# Machine-learning estimates (not simulated directly)

We ran ML-r2SCAN meta-GGA on ZnAlLa [P-62m, #189] and found that its energy of the lowest plasmon mode is 12.8 eV.
When TiV2W [F-43m] is calculated with ML-r2SCAN meta-GGA, the RMS Fermi velocity is 3.61 ×10⁵ m/s.
We ran ML-r²SCAN shifted to the HSE06 gap on Ba2Ga3H5Ru2 [Cmmm, #65] and found that its photovoltaic efficiency limit of a 0.5 μm film from direct optical transitions is 17.9 %.
We ran ML-r²SCAN+rVV10 on Ti (0001) (P6_3/mmc)/IrO2 (110) (P4_2/mnm), fit 2 and found that its minimum interfacial distance is 1.92 Å.
We ran ML-r²SCAN+U+rVV10 and HSE06 on NiAgSbF6 [P3, #143] and found that its square of the largest thickness-shear coupling factor k is 16.5 %.
We ran ML-r2SCAN meta-GGA on Sn4Ni [P3_121, #152] and found that its predicted E_g (with SOC) is 0.00 eV.
We ran ML-r2SCAN meta-GGA on Cu2CoLa8 [C2/m, #12] and found that its reflectance at a wavelength of 550 nm is 64.9 %.
When LaZn5 (10-10) (P6/mmm)/BiOCl (001) (P4/nmm) is calculated with ML-r²SCAN+rVV10 with HSE06 band edges (remark: this method failed a lab check), the Φ_Bp is 3.65 eV.
We ran ML-r2SCAN meta-GGA on ordered Zr0.5Ti1.5Al [P4mm, #99] and found that its solar absorptivity of the opaque material is 41.7 %.
When Mg2Cd2TeSe3 [Pm, #6] is calculated with ML-r²SCAN+rVV10 and r²SCAN, the electron polaron binding energy is 17 meV.
When Ta2Al [Cmce, #64] is calculated with ML-r2SCAN meta-GGA, the ρλ along the most favorable axis is 12.9 ×10⁻¹⁶ Ω m².
We ran ML-r²SCAN+rVV10 on Ca3YTe4As12Au12 [I4mm, #107] and found that its solar absorptivity of the opaque material is 47.4 %.